Estimates, from a fitted model

Columns: ML-estimated energy gap [electron volts]; ML-estimated thermal conductivity [W/(m K)]
cesium gold calcium iodide CsAu0.85Ca0.15I3 (I4/mmm, #139), 1.19, 0.375
FeBi0.1Sb1.9S4, 0.85, 1.29
Ba1 Cu2 Ge1 Te4 (P3121, #152), 0.92, 1.03
Pr0.6Er1.4Si2O7, 6.69, 2.24
Cd0.83Zn0.17S, 2.58, 5.5
LiSbS0.5Se1.5O8, 4.18, 1.82
potassium palladium sulfide K2PdS10, 1.81, 1.55
Cs0.5K0.5GeI3, 1.65, 0.395